Surrogate-model predictions for real and hypothetical materials (not first-principles results)

ML-r2SCAN+rVV10 predicts that amorphous Al38Si33La29 oxide (remark: a learned potential made the glass) has a Young's modulus E of 87 GPa.
ML-r2SCAN gives a (110)-oriented surface of KZrO(AsO$_4$) (Pna2$_1$, #33) a surface energy σ of 0.83 J/m².